Surrogate-model predictions

compound  case  theory  pairing energy (Ta_Hf⁺¹ + Li_i⁺¹ → (Ta_Hf–Li_i)⁺², positive means attraction) [eV]
baddeleyite-type HfO2  tantalum–lithium defect pair (Ta_Hf–Li_i)  ML-predicted HSE  -0.13